GaP(001) with a ScPd overlayer
functional: ML-r2SCAN meta-GGA
interfacial energy per unit area (γ_int): -0.06 J m-2

AlSb(001) with a Sc2Sb overlayer
functional: ML-r2SCAN meta-GGA
interfacial energy per unit area (γ_int): 0.09 J m-2